Estimates for ideal, clean interfaces

According to surrogate r²SCAN+rVV10, an IrO$_2$(100)/PtO$_2$(100) stack (remark: this method failed a lab check: work of separation) has a work of separation of 4.85 J/m^2.
At the surrogate r²SCAN+rVV10 level, a V$_2$O$_5$(001)/YPO$_4$(100) stack shows a work of separation of 0.54 J/m^2.
At the surrogate r²SCAN+rVV10 level, a TiB$_2$(10-12)/Ti$_3$SiC$_2$(10-12) stack shows a work of separation of 4.55 J/m^2.
At the surrogate r²SCAN+rVV10 level, Mg(0001) on BeO(11−20) (wurtzite structure) (remark: this method failed a lab check: a work of adhesion's change between two substrates) shows a work of separation of 0.29 J/m^2.
At the surrogate r²SCAN+rVV10 level, a V$_3$Ge(110)/AlGaAs$_2$(100) [zincblende (110)] stack (remark: this method failed a lab check: work of separation) shows a work of separation of 3.43 J/m^2.
According to surrogate r²SCAN+rVV10, Pm-3m TiIr3(100) on P63cm GdInO3(10-10) (remark: this method failed a lab check: work of separation) has a work of separation of 2.68 J/m^2.
According to surrogate r²SCAN+rVV10, an Y$_2$C(0001)/SnS$_2$(0001) stack (remark: this method failed a lab check: work of separation) has a work of separation of 3.52 J/m^2.
According to surrogate r²SCAN+rVV10, a CdSnP$_2$(100)/BaO(100) stack has a work of separation of 0.32 J/m^2.
At the surrogate r²SCAN+rVV10 level, a TaN(10-10) (P-6m2)/FeP$_2$(101) stack (remark: this method failed a lab check: work of separation) shows a work of separation of 1.85 J/m^2.
According to surrogate r²SCAN+rVV10, P6/mmm YSi2(11-20) on I4/mcm W5Si3(100) has a work of separation of 2.22 J/m^2.
According to surrogate r²SCAN+rVV10, La(111) on TiO2(101) (anatase structure) (remark: this method failed a lab check: a work of adhesion's change between two substrates) has a work of separation of 2 J/m^2.
According to surrogate r²SCAN+rVV10, a Ge(100)/CaSe(100) stack has a work of separation of 0.87 J/m^2.